# Machine-learning estimates

When amorphous Si75N19O6 at 2.504 g/cm³ is calculated with ML-r2SCAN+rVV10 (remark: a learned potential made the glass; the potential biases the coordination), the mean coordination is 3.6.